# Values estimated by a neural network for real and hypothetical materials

ML-DFT-r2SCAN run on NaH₂As₃O₉ in P1̄, no. 2 finished: me* = 0.53 m₀
ML-DFT-r2SCAN run on Sc in P6/mmm, dilute Co solute finished: solution energy E_sol (elemental solute reference) = 0.45 eV
an ML model of a dielectric-dependent hybrid with spin–orbit coupling run on barium zirconate/calcium zirconate heterojunction, coherently strained to (001)-oriented PbZrO₃ (remark: this method failed a lab check) finished: valence band offset ΔEv (positive if lower in CaZrO₃) = 0.05 eV
ML-DFT-r2SCAN run on Nb₂Se₃ in P2₁/m, no. 11 finished: modulus of rigidity = 43.3 GPa
ML-r2SCAN+rVV10 run on amorphous Ge39Si35S26 (remark: a learned potential made the glass) finished: energy of formation from the elements = -0.07 eV/atom
an ML model of the study of adsorption in HSE06+D4 (starting from r2SCAN's structures) run on MoRe₄N₃ (001) surface in P2₁/m, no. 11 finished: H* adsorption energy ΔE_ads (hybrid DFT, HSE06+D4) = -0.89 eV
ML-DFT-r2SCAN run on KCO in P6₃/mcm, no. 193 finished: modulus of rigidity = 14.2 GPa
ML-DFT-PBEsol run on Hf₆Ga₈Si₃Hg in P6̄2m, no. 189 finished: ρ(300 K) = 46 μΩ·cm
ML-r2SCAN with HSE06 band edges run on V₃B₂–indium arsenide (110) interface (remark: this method failed a lab check) finished: n-type SBH = -0.49 eV
ML-DFT-r2SCAN run on La₂NiPdHf₄ in Amm2, no. 38 finished: E_form = -0.25 eV/atom
ML-DFT-r2SCAN run on LaNbVB₆ in Amm2, no. 38 finished: bulk modulus B0 = 211 GPa
ML-r2SCAN+rVV10 run on Ra4P2S in I-42d, (321) surface finished: surface energy γ = 0.64 J m-2
ML-DFT-r2SCAN run on PtSi₈C₉ in Imm2, no. 44 finished: predicted band gap = 0.05 eV
ML-r2SCAN+rVV10 run on Gd₃UGa₃O₁₂ in I4̄c2, no. 120 finished: modulus of rigidity = 70 GPa
ML-r2SCAN+rVV10, from the Fermi surface run on MnCu₃P₂ in R3̄m, no. 166 finished: mean plasma frequency = 2.99 eV
ML-DFT-r2SCAN run on Mg₅SrO₆ (131) surface in C2/m, no. 12 finished: ionization energy = 4.46 eV